Rough figures, taken from calculations and perturbed at random

formula & space group & system & theory & remark & result \\
\hline
rutile tin dioxide & - & Al incorporated on the Sn sublattice paired with Zn incorporated on the Sn sublattice & approximate HSE06 hybrid DFT & the host may rearrange around Al_Sn–Zn_Sn(0); the host may rearrange around Al_Sn–Zn_Sn(-1) & E(-1/0) - E$_{VBM}$ 1.26 eV \\
monoclinic hafnia & - & F incorporated on the O sublattice paired with Lu incorporated on the Hf sublattice & approximate HSE06 hybrid DFT & - & E(-1/0) - E$_{VBM}$ 5.92 eV \\
wurtzite aluminum nitride & - & Sc incorporated on the Al sublattice paired with Ti incorporated on the Al sublattice & approximate HSE06 hybrid DFT & - & E(-1/0) - E$_{VBM}$ 4.76 eV \\
cubic Y2O3 & Ia-3 & Al on Y's site next to a vacancy of O & approximate HSE06 hybrid DFT & - & E(+1/+2) - E$_{VBM}$ 3.67 eV \\
4H-silicon carbide & - & Cl incorporated on the C sublattice paired with a Si-on-C antisite defect & approximate HSE06 hybrid DFT & - & E(0/+1) - E$_{VBM}$ 2.39 eV \\
A-type lanthana & - & Hf incorporated on the La sublattice paired with a missing O atom & approximate HSE06 hybrid DFT & - & E(+2/+3) - E$_{VBM}$ 4.08 eV \\
ordered Hf$_{0.5}$Zr$_{0.5}$O$_{2}$ & Pc, #7 & Sr incorporated on the Hf sublattice paired with Sr incorporated on the Hf sublattice, ordered alloy phase & approximate HSE06 hybrid DFT & the host may rearrange around Sr_Hf–Sr_Hf(0) & E(-2/0) - E$_{VBM}$ 1.2 eV \\
IGZO (InGaZnO$_{4}$) & P2/m, #10 & Sn incorporated on the Ga sublattice paired with W incorporated on the In sublattice, ordered alloy phase & approximate HSE06 hybrid DFT & Sn_Ga–W_In(+3) can rearrange into a lower defect; Sn_Ga–W_In(+2) can rearrange into a lower defect & E(+2/+3) - E$_{VBM}$ 2.22 eV \\
2H-molybdenum disulphide & P6$_{3}$/mmc, #194 & F incorporated on the S sublattice paired with a missing Mo atom & approximate HSE06 hybrid DFT & F_S–v_Mo(-3) may not be converged; at or just beyond a band edge in HSE06 & E(-3/-2) - E$_{VBM}$ 1.83 eV \\
α-aluminum oxide & - & C incorporated on the O sublattice paired with Ca incorporated on the Al sublattice & approximate HSE06 hybrid DFT & the host may rearrange around C_O–Ca_Al(+2) & E(+1/+2) - E$_{VBM}$ 2.74 eV \\
monoclinic ZrO2 & P21/c & Mg on Zr's site next to Mg on Zr's site & approximate HSE06 hybrid DFT & - & E(-4/-2) - E$_{VBM}$ 1.86 eV \\
diamond cubic silicon & Fd$\bar{3}$m, #227 & substitutional As paired with substitutional S & approximate HSE06 hybrid DFT & - & E(0/+1) - E$_{VBM}$ 0.49 eV \\
cubic Sc2O3 & Ia-3 & Al on Sc's site next to N on O's site & approximate HSE06 hybrid DFT & the host may rearrange around Al_Sc–N_O(+3) & E(+3/+4) - E$_{VBM}$ 1.79 eV \\
2H-tungsten diselenide & - & Re incorporated on the W sublattice paired with a missing W atom & approximate HSE06 hybrid DFT & at or just beyond a band edge in HSE06 & E(-3/-2) - E$_{VBM}$ 1.98 eV \\
low quartz (silica) & - & B incorporated on the Si sublattice paired with Hf incorporated on the Si sublattice & approximate HSE06 hybrid DFT & the host may rearrange around B_Si–Hf_Si(+1) & E(0/+1) - E$_{VBM}$ 0.7 eV \\
2H-tungsten disulfide & P6$_{3}$/mmc, #194 & C incorporated on the S sublattice paired with a missing S atom & approximate HSE06 hybrid DFT & - & E(-1/0) - E$_{VBM}$ 1.09 eV \\
β-silicon nitride & - & Si-on-N antisite defect paired with interstitial H & approximate HSE06 hybrid DFT & - & E(-2/0) - E$_{VBM}$ 3.73 eV \\
cubic diamond (carbon) & - & substitutional Sn paired with a vacancy & approximate HSE06 hybrid DFT & - & E(-2/-1) - E$_{VBM}$ 2.68 eV \\
sinoite (disilicon dinitride oxide) & - & B incorporated on the Si sublattice paired with interstitial H & approximate HSE06 hybrid DFT & B_Si–H_i(-2) is lower with its parts further apart & E(-2/0) - E$_{VBM}$ 4.88 eV \\
wurtzite gallium nitride & P6$_{3}$mc, #186 & Mg incorporated on the Ga sublattice paired with a missing Ga atom & approximate HSE06 hybrid DFT & the host may rearrange around Mg_Ga–v_Ga(0); Mg_Ga–v_Ga can rearrange into a lower defect & E(-1/0) - E$_{VBM}$ 0.9 eV \\